ML estimates for materials that may not exist (not first-principles results):

Calculations on AgTe2S (Cm) with ML-r²SCAN+rVV10 yield a predicted Eg of 0.00 eV.
Calculations on Y10Sc2AlGa5Pt6 (I4/mmm) with ML-r²SCAN yield a predicted Eg of 0.00 eV.
Calculations on Hf5MnCo4 (F-43m) with ML-r²SCAN yield a predicted Eg of 0.00 eV.
With ML-r²SCAN, we obtain for Dy2Ni12P7 (P-3m1) (remark: 4f levels left out) a predicted Eg of 0.00 eV.
With ML-r²SCAN, we obtain for RhB3 (P2_1) a predicted Eg of 0.00 eV.
With ML-r²SCAN, we obtain for Ca2TiWAl3 (P6mm) a predicted Eg of 0.00 eV.
With ML-r²SCAN, we obtain for Na2Mg2US6 (Cmc2_1) a predicted Eg of 1.10 eV.
Calculations on Mg17ZnCoB8 (P-1) with ML-r²SCAN yield a predicted Eg of 0.00 eV.
Calculations on La2CoAu3 (Cmmm) with ML-r²SCAN yield a predicted Eg of 0.00 eV.
Calculations on CuMn3AlO5 (Pc) with ML-r²SCAN+rVV10 yield a predicted Eg of 0.32 eV.
Calculations on CsAg2CuS2 (C2/m) with ML-r²SCAN+rVV10 yield a predicted Eg of 1.90 eV.
Calculations on SrPt2As2 (P21/c) with ML-r²SCAN+rVV10 yield a predicted Eg of 0.00 eV.
With ML-r²SCAN, we obtain for CoNi2Zn (Fm-3m) a predicted Eg of 0.00 eV.
Calculations on Ti3Be7Si2 (I-4m2) with ML-r²SCAN yield a predicted Eg of 0.00 eV.
With ML-r²SCAN, we obtain for La3RhAg2 (Cmmm) a predicted Eg of 0.00 eV.
Calculations on Nb4Tl6Cd3Ge5Se20 (P3m1) with ML-r²SCAN+rVV10 yield a predicted Eg of 0.67 eV.